Estimates, from a fitted model

Columns: ML-estimated formation energy [eV/atom]; ML-estimated bulk modulus B [GPa]; ML-estimated Debye temperature [kelvins]; ML-estimated atomic volume [Å³]
MgS₂ (No. 136) = -1.17 68 452 18.8
CrSrS4 = -1.13 42.4 272 23
TiNi₂CO₆ = -1.96 154 588 9.5
ScFe₂ClO₄ = -2.27 97 432 13.4
Pr₂Li₂MoSe₂O₅ = -2.53 66 302 16.7
Tm₂CO₅ = -3.15 127 410 11.7
KAs₃ (No. 140) = -0.26 14.3 178 30
Mg₃CoBr₈ = -1.49 20.1 185 26
Sm2ReO2 = -2.45 143 326 16.2
I₂O₇ = -0.14 28.2 275 14.4
Tm2Te3 = -1.51 40.6 190 33
Ni15C4 = 0.02 210 389 9.8
CaY₂SiO₂F₈ = -4.07 93 448 12.6
Hf3TiO8 = -3.65 177 474 11.3
La₂.₂₃Ca₀.₇₇Te₄ = -1.82 51 200 32
Mg₀.₉₆Sr₀.₀₄As₃ = -0.33 43.4 272 23
La₃Zr₂Zn₃Fe₄ = -0.19 74 227 20
Sr₂TiTe₄ = -1.38 31.3 170 33
NaPO₂ = -2.23 35.8 392 13.8
AsAg₃ = 0.03 86 195 17.7
Cr2S3I12 = -0.20 12.2 119 36
IrNi₅ = -0.01 216 401 11.5
Zn₂C (No. 225) = 0.17 146 518 11.7
P63mc TeBiF = -1.13 35.6 154 26